Machine-learning estimates, not calculations

* trigonal Ti3O(10-10)/ε-ZnO2H2(001) junction: estimated r²SCAN+rVV10 (remark: this method failed a lab check: work of separation) work of interfacial separation 2.5 J m-2
* cubic LaPd3(100)/L21 Co2FeAl(100) junction: estimated r²SCAN+rVV10 work of interfacial separation 4.49 J m-2
* I4/mcm W5Si3(100) on Pnma SrCaSn(100): estimated r²SCAN+rVV10 (remark: this method failed a lab check: work of separation) work of interfacial separation 2.02 J m-2
* cubic LaNi2(111)/L21 Co2FeAl(111) junction: estimated r²SCAN+rVV10 work of interfacial separation 2.89 J m-2
* Zr(0001)/LiF(110): estimated r²SCAN+rVV10 (remark: this method failed a lab check: a work of adhesion's change between two substrates) work of separation (WoS) 0.8 J m-2
* cubic AgCl(110)/tetragonal SnO2(110) junction: estimated r²SCAN+rVV10 work of interfacial separation 0.97 J m-2
* I4/mmm MoSi2(101) on Cmce Ga(100): estimated r²SCAN+rVV10 work of interfacial separation 2.06 J m-2
* Pnma Ni2Si(001) on I4/mcm Hf2Ge(211): estimated r²SCAN+rVV10 work of interfacial separation 3.82 J m-2
* face-centered cubic Ni(111)/cubic Mo3Si(100) junction: estimated r²SCAN+rVV10 work of interfacial separation 4.5 J m-2
* orthorhombic Pd3S(001)/hexagonal Ru(0001) junction: estimated r²SCAN+rVV10 work of interfacial separation 3.2 J m-2
* rhombohedral Zr3O(0001)/trigonal PtSe2(0001) junction: estimated r²SCAN+rVV10 work of interfacial separation 2.35 J m-2
* P4/mmm PdHg(101) on R-3c Fe2O3(0001): estimated r²SCAN+rVV10 (remark: this method failed a lab check: work of separation) work of interfacial separation 1.39 J m-2
* P63/mmc PdTe(10-10) on P4/mmm MnPt(001): estimated r²SCAN+rVV10 work of interfacial separation 2.3 J m-2
* fcc Au(100)/marcasite-type CuSe2(101) junction: estimated r²SCAN+rVV10 work of interfacial separation 1.27 J m-2
* tetragonal MoO2(001)/cubic LaNi2(100) junction: estimated r²SCAN+rVV10 work of interfacial separation 2.7 J m-2
* monoclinic Pt5Se4(001)/hexagonal Ru7B3(11-20) junction: estimated r²SCAN+rVV10 work of interfacial separation 2.68 J m-2
* pyroxene-type BiGaO3(010)/cubic Rb2S(111) junction: estimated r²SCAN+rVV10 work of interfacial separation 0.84 J m-2
* α-Ta(110)/rhombohedral CsGeI3(11-20) junction: estimated r²SCAN+rVV10 (remark: this method failed a lab check: work of separation) work of interfacial separation 1.68 J m-2
* Ta(110)/CoSi(001): estimated r²SCAN+rVV10 (remark: this method has passed no lab check, and failed one on pairs that react) work of separation (WoS) 4.6 J m-2
* hexagonal Hf3Al3C5(0001)/cubic ZrRh3(111) junction: estimated r²SCAN+rVV10 work of interfacial separation 4.34 J m-2
* rhombohedral NaHoS2(10-14)/rock-salt KF(100) junction: estimated r²SCAN+rVV10 work of interfacial separation 0.44 J m-2
* Pnma TiSi(001) on P-421m AgYTe2(100): estimated r²SCAN+rVV10 (remark: this method failed a lab check: work of separation) work of interfacial separation 0.9 J m-2
* cubic Li3Sb(111)/cubic CeO2(111) junction: estimated r²SCAN+rVV10 work of interfacial separation 1.32 J m-2
* rhombohedral PdCoO2(01-15)/cubic CaS(100) junction: estimated r²SCAN+rVV10 (remark: this method failed a lab check: work of separation) work of interfacial separation 1.09 J m-2
* orthorhombic CuTe(001)/tetragonal CuGaS2(110) junction: estimated r²SCAN+rVV10 (remark: this method failed a lab check: work of separation) work of interfacial separation 0.23 J m-2
* CsCl-type LiTl(111)/rhombohedral ZnSnF6(01-12) junction: estimated r²SCAN+rVV10 (remark: this method failed a lab check: work of separation) work of interfacial separation 1.13 J m-2
* bct Pa(101)/tetragonal SrNb4O6(001) junction: estimated r²SCAN+rVV10 work of interfacial separation 2.5 J m-2
* tetragonal Ti5Si4(001)/ε-Cu15Si4(100) junction: estimated r²SCAN+rVV10 work of interfacial separation 3.66 J m-2
* cubic HfO2(110)/orthorhombic Al2TiO5(010) junction: estimated r²SCAN+rVV10 work of interfacial separation 1.21 J m-2
* Pnma LaRhO3(110) on Pnnm FeP2(001): estimated r²SCAN+rVV10 work of interfacial separation 3.03 J m-2
* P-62m TaN(10-10) on R-3 Ba2BiSbO6(10-11): estimated r²SCAN+rVV10 (remark: this method failed a lab check: work of separation) work of interfacial separation 3.08 J m-2
* orthorhombic Sr2SnS4(010)/tetragonal CuGaTe2(110) junction: estimated r²SCAN+rVV10 work of interfacial separation 0.64 J m-2